Ni3Sb on AlGaSb2(001); ML-r2SCAN with HSE06 band edges (remark: this method failed a lab check); electron barrier height 0.49 eV
LaMoO4 (No. 14); ML-r2SCANh; total (electronic + ionic) dielectric constant 25.8
Ba2NpZrO6 (No. 12); ML-r2SCAN, without spin-orbit coupling, averaged at 300 K, over all directions; average effective mass of holes 17.5 m₀
Zn2PO3 (Cmc21), neutral P vacancy, P-rich; ML-r²SCAN; defect formation energy 1.16 eV
PtNBr bilayer; ML-r2SCAN+rVV10 (remark: this method failed a lab check); ideal work of separation 0.282 J/m^2
Nb3Sb on amorphous SiO2; ML-r²SCAN (remark: a learned potential made the glass; this method failed a lab check); effective work function of the metal on the dielectric 4.24 eV
Rb2Se(111) on RbN3(101); ML-r2SCAN+rVV10 (remark: this method failed a lab check); work of separation W_sep 0.28 J/m^2
a-SiO2 with a crystalline Mo3Ta overlayer; ML-r²SCAN (remark: a learned potential made the glass); work of separation W_sep without relaxation 1.88 J/m^2
non-crystalline In0.45Sn0.36W0.19O1.96; ML-r²SCAN (remark: a learned potential made the glass); static k value 15.5
KCl(100) on La2O2Se(0001); ML-r2SCAN+rVV10 (remark: this method failed a lab check); work of separation W_sep 0.36 J/m^2
Sr8WO4(SO4)7 (No. 35); ML-r2SCAN, quasi-harmonic to first order; r²SCAN orientation-averaged coefficient of linear thermal expansion at 300 K 16.7 ppm/K
Pb4Ti2NbAsO13 (No. 31), (211) facet; ML-r²SCAN; valence band maximum below the vacuum level 6.25 eV
Sr0.5Ca0.5Zr0.75Hf0.25O3/Ba0.5Sr0.5GeO3 on SrTiO3(001); an ML model of a dielectric-dependent hybrid + spin-orbit coupling (remark: this method failed a lab check); band offset CBM(Ba0.5Sr0.5GeO3) − CBM(Sr0.5Ca0.5Zr0.75Hf0.25O3) -3.78 eV
Ba3In2Sn2 (No. 71); ML-r²SCAN; predicted band-gap energy 0.00 eV
K3Sc4Se8 (No. 166), (01-12) facet; ML-r2SCAN+rVV10; E_surf 0.43 J/m^2
ZnS0.1875Te0.8125/GaSb on GaSb(110); ML-HSE06 + spin-orbit coupling (remark: this method failed a lab check); band offset VBM(ZnS0.1875Te0.8125) − VBM(GaSb) -0.83 eV
SnO2(110)/AgMg(110) interface; ML-r2SCAN+rVV10 (remark: this method failed a lab check); work of separation W_sep 1.92 J/m^2
MgRhIn (No. 62), (001) facet; ML-r²SCAN; WF 3.84 eV
KFeO2 (potassium ferrite) (No. 63); ML-r²SCAN; high-frequency relative permittivity 3.59
In0.5Ga0.5Sb/GaAs0.875Sb0.125 on InP(001); ML-HSE06 + spin-orbit coupling (remark: this method failed a lab check); band offset CBM(GaAs0.875Sb0.125) − CBM(In0.5Ga0.5Sb) -0.40 eV
Ba3LaP3 (No. 198), (100) facet, from the bulk band edges; ML-r2SCAN+rVV10; valence band maximum below the vacuum level 3.06 eV
KU(PO4)2 (Pmm2); ML-r2SCAN+U and HSE06; total (electronic + ionic) dielectric constant 8.3
Zr6NSe8O33F9 (P1); ML-HSE; predicted band-gap energy 4.25 eV
V2WCr2 (Cmcm), (010) surface; ML-r2SCAN+rVV10; WF 4.85 eV
a-HfO2 with a largely disordered BaTi overlayer; ML-r²SCAN (remark: a learned potential made the glass; this method failed a lab check); effective work function of the metal on the dielectric 3.30 eV
Cr4SiB23W4 (No. 216); ML-r²SCAN; G 232 GPa
InxGa1−xAs (x = 0.5)–In0.875Ga0.125As0.5625P0.4375 heterointerface on InP(001); ML-HSE06 + spin-orbit coupling (remark: this method failed a lab check); band offset VBM(In0.5Ga0.5As) − VBM(In0.875Ga0.125As0.5625P0.4375) 0.13 eV
Ca4RhZn (No. 15); ML-r²SCAN; free-carrier plasma frequency 2.82 eV
Hf12Mn3In4Ga3Si11 (No. 5); ML-GGA-PBEsol; ΔHf -0.56 eV/atom
Na4Al3Ge3O12(OH) (No. 8), point defect V(O), in the growth that favours it most; ML-r2SCAN with HSE06 band edges (remark: further charges may be stable); midgap formation energy 1.28 eV
amorphous Si66Al21Cu9Mg4 oxide; ML-r²SCAN (remark: a learned potential made the glass); static k value 5.06
BaLaFe2Co4Ag (C2/m); ML-r²SCAN; ΔHf 0.09 eV/atom